Rough figures, taken from calculations and perturbed at random

{"formula": "Si (silicon)", "case": "complex of S at a substitutional site and N at a substitutional site", "xc": "approximate DFT-HSE06", "Eb for neutral defects (energy cost of separating the pair) [eV]": 2.54}
{"formula": "m-zirconium dioxide", "case": "complex of interstitial H and a Hf-on-Zr substitution", "xc": "approximate DFT-HSE06", "Eb for neutral defects (energy cost of separating the pair) [eV]": -0.13}
{"formula": "Au (gold)", "case": "Va_Au-mediated Mn_Au diffusion", "xc": "approximate DFT-r2SCAN", "ΔEm for 3D migration [eV]": 0.81}
{"formula": "4H-silicon carbide", "sg": "P63mc", "case": "complex of interstitial H and a Be-on-Si substitution", "xc": "approximate DFT-HSE06", "Eb for Be_Si⁻¹ + H_i⁺¹ → (Be_Si–H_i)⁰ (energy cost of separating the pair) [eV]": 1.85}
{"formula": "Si2N2O", "sg": "Cmc21", "case": "Al on Si's site next to a vacancy of N", "xc": "approximate DFT-HSE06", "remark": "Al_Si–v_N can rearrange into a lower defect", "(0/-1) CTL above the VBM [eV]": 3.93}
{"formula": "h-BN", "sg": "P63/mmc", "case": "O on N's site next to O on N's site", "xc": "approximate DFT-HSE06", "Eb for EF = Ev + Eg/2 (energy cost of separating the pair) [eV]": -1.23}
{"formula": "cubic diamond (carbon)", "case": "complex of Sn at a substitutional site and Mg at a substitutional site", "xc": "approximate DFT-HSE06", "Eb for neutral defects (energy cost of separating the pair) [eV]": 4.93}
{"formula": "monoclinic HfZrO4 (HZO)", "sg": "Pc", "case": "complex of a Si-on-Hf substitution and a Si-on-Hf substitution, alloy with ordered site occupancy", "xc": "approximate DFT-HSE06", "remark": "some electrons of Si_Hf–Si_Hf(-2) may be the host's own", "(0/-2) CTL above the VBM [eV]": 4.99}
{"formula": "α-aluminum oxide", "sg": "R-3c", "case": "complex of a Zr-on-Al substitution and a Ca-on-Al substitution", "xc": "approximate DFT-HSE06", "(+2/+1) CTL below the CBM [eV]": 7.49}
{"formula": "HfSiO4", "sg": "I41/amd", "case": "Al on Si's site next to interstitial H", "xc": "approximate DFT-HSE06", "Eb for neutral defects (energy cost of separating the pair) [eV]": 6.04}
{"formula": "ferroelectric orthorhombic hafnia", "case": "complex of a Ta-on-Hf substitution and an Al-on-Hf substitution", "xc": "approximate DFT-HSE06", "remark": "some electrons of Al_Hf–Ta_Hf(-8) may be the host's own; Al_Hf–Ta_Hf(-8) may not be converged; some electrons of Ta_Hf(-5) may be the host's own; Ta_Hf(-5) may not be converged", "Eb for Al_Hf⁻¹ + Ta_Hf⁻⁵ + 2 e⁻ → (Al_Hf–Ta_Hf)⁻⁸ (energy cost of separating the pair) [eV]": -0.15}
{"formula": "β-silicon nitride", "sg": "P63/m", "case": "complex of a vacant Si site and a Ti-on-Si substitution", "xc": "approximate DFT-HSE06", "remark": "the host may rearrange around Ti_Si–v_Si(-2); Ti_Si–v_Si(-4) may not be converged; Ti_Si–v_Si can rearrange into a lower defect", "(-2/-4) CTL above the VBM [eV]": 3.1}
{"formula": "bixbyite indium(III) oxide", "sg": "Ia-3", "case": "complex of a Zr-on-In substitution and a C-on-O substitution", "xc": "approximate DFT-HSE06", "remark": "C_O–Zr_In(+7) may not be converged; C_O(+6) may not be converged", "Eb for Fermi level at the host's own trapped hole's level (energy cost of separating the pair) [eV]": -2.53}
{"formula": "MgO (magnesia)", "case": "complex of a Ti-on-Mg substitution and an Al-on-Mg substitution", "xc": "approximate DFT-HSE06", "Eb for n-type limit, EF = Ec (energy cost of separating the pair) [eV]": 0.04}
{"formula": "GaAs (gallium(III) arsenide)", "case": "diffusion of interstitial Mo, +2 charge state, unpaired electrons: 2", "xc": "approximate DFT-r2SCAN", "remark": "If the spin changes on the way, to 4 unpaired electrons, the barrier in r2SCAN could be as low as 1.17 eV; If the spin changes on the way, to 4 unpaired electrons, the barrier in HSE06 could be as low as 1.20 eV", "ΔEm for 3D migration [eV]": 1.34}
{"formula": "cuprite (copper(I) oxide)", "case": "complex of a N-on-O substitution and a Mg-on-Cu substitution", "xc": "approximate DFT-HSE06", "remark": "Mg_Cu–N_O(0) has rearranged away from the named sites", "Eb for neutral defects (energy cost of separating the pair) [eV]": 2.18}